Surrogate-model predictions

We ran ML-predicted r2SCAN+rVV10 on Pm-3m TbHg(110) on P63/mcm Nb5N6(0001) and found that its work of separation is 2.57 J m⁻².

We ran ML-predicted r2SCAN+rVV10 on P4/mmm FePt(001) on F-43m BAs(110) (remark: this method failed a lab check: work of separation) and found that its work of separation is 3.32 J m⁻².

When a Pmmn Cu3Al (100)/P6_3/mmc Ti2GaN (0001) junction is calculated with ML-predicted r2SCAN+rVV10, the work of separation is 4.3 J m⁻².

We ran ML-predicted r2SCAN+rVV10 on a Pm-3m ThRh3 (111)/R-3c AlF3 (0001) junction (remark: this method failed a lab check: work of separation) and found that its work of separation is 1.3 J m⁻².

We ran ML-predicted r2SCAN+rVV10 on a Fm-3m TaC (100)/P6_3mc PbI2 (0001) [4H polytype] junction (remark: this method failed a lab check: work of separation) and found that its work of separation is 0.44 J m⁻².

When Fm-3m TaN(100) on Im-3m K(110) is calculated with ML-predicted r2SCAN+rVV10, the work of separation is 0.49 J m⁻².

We ran ML-predicted r2SCAN+rVV10 on a C2/m NbAs2 (001)/Ia-3 La2O3 (110) junction (remark: this method failed a lab check: work of separation) and found that its work of separation is 1.32 J m⁻².

We ran ML-predicted r2SCAN+rVV10 on a F-43m AlAs (110)/R-3m Ba3As2O8 (01-12) junction and found that its work of separation is 1.37 J m⁻².

We ran ML-predicted r2SCAN+rVV10 on Fm-3m Cu(110) on R-3m KErS2(10-14) (remark: this method failed a lab check: work of separation) and found that its work of separation is 1.13 J m⁻².

When a Fm-3m Co2MnSi (110)/Pmmn Cu3Al (001) junction is calculated with ML-predicted r2SCAN+rVV10, the work of separation is 3.18 J m⁻².

When a R-3m Ti5Al2C3 (0001)/R-3m PtTe (0001) junction is calculated with ML-predicted r2SCAN+rVV10, the work of separation is 2.74 J m⁻².

When the Pb (111)–PtSi (210) (MnP type) interface is calculated with ML-predicted r2SCAN+rVV10 (remark: this method has passed no lab check, and failed one on pairs that react), the work of separation is 1.35 J m⁻².

We ran ML-predicted r2SCAN+rVV10 on a R-3c Ti2O3 (0001)/P-3m1 Nd2O3 (0001) junction (remark: this method failed a lab check: work of separation) and found that its work of separation is 1.69 J m⁻².

When an Im-3m Li (110)/Fm-3m PbS (100) junction is calculated with ML-predicted r2SCAN+rVV10 (remark: this method failed a lab check: work of separation), the work of separation is 1.42 J m⁻².

We ran ML-predicted r2SCAN+rVV10 on a Fm-3m ScSe (100)/I4mm BaSrTi2O6 (110) [perovskite (100)] junction (remark: this method failed a lab check: work of separation) and found that its work of separation is 2.16 J m⁻².

We ran ML-predicted r2SCAN+rVV10 on Fdd2 Y3Ge5(010) on Im-3m V(100) and found that its work of separation is 2.91 J m⁻².

When a P-31m Ta2N (10-10)/P2_1/m HfSe3 (001) junction is calculated with ML-predicted r2SCAN+rVV10 (remark: this method failed a lab check: work of separation), the work of separation is 2 J m⁻².

We ran ML-predicted r2SCAN+rVV10 on a P6_3/mmc Ru (10-10)/Pm-3m AuZn (100) junction and found that its work of separation is 3.79 J m⁻².

We ran ML-predicted r2SCAN+rVV10 on Fm-3m Pt(110) on Pm-3m AuZn(100) and found that its work of separation is 4.37 J m⁻².

When a P6_3/mmc Zr (10-10)/P4_2/mnm RuO2 (101) junction is calculated with ML-predicted r2SCAN+rVV10, the work of separation is 6.45 J m⁻².

We ran ML-predicted r2SCAN+rVV10 on Pmn21 WTe2(001) on F-43m SiC(111)B (remark: this method failed a lab check: work of separation) and found that its work of separation is 0.78 J m⁻².

When Fm-3m Xe(111) on P312 SrGeTeO6(11-22) is calculated with ML-predicted r2SCAN+rVV10, the work of separation is 0.17 J m⁻².

We ran ML-predicted r2SCAN+rVV10 on a Pm-3m TiIr3 (111)/Fd-3m Pd13Te3 (111) junction and found that its work of separation is 3.5 J m⁻².

We ran ML-predicted r2SCAN+rVV10 on a Fm-3m RbI (100)/P4/nmm WO3 (001) junction and found that its work of separation is 0.24 J m⁻².